Surrogate-model predictions

{"compound": "ferroelectric orthorhombic hafnium(IV) oxide", "system": "complex formed by a native oxygen interstitial and substitutional tin on the hafnium site (O(i)–Sn(Hf))", "method": "ML-predicted HSE06", "remark": "shallow levels aren't counted", "transition level above valence band (0/-2) [eV]": 2.31}